{"formula": "two-layer ZnAs₂O₄", "xc": "ML-r2SCAN+rVV10", "remark": "this method failed a lab check", "separation work [J/m^2]": 0.353}
{"formula": "a-AlPOxNy (Al:P = 58:42, O:N = 87:13)", "xc": "ML-r²SCAN", "remark": "a learned potential made the glass", "energy of formation [eV/atom]": -2.67}
{"formula": "Ba₂TiMnAlO₇", "sg": "I4̄m2, tetragonal", "xc": "ML-r2SCAN+U+rVV10", "predicted energy gap [eV]": 1.15}
{"formula": "N2H3I3", "sg": "P21/m", "xc": "ML-r2SCAN+rVV10", "conduction-band effective mass [m₀]": 0.47}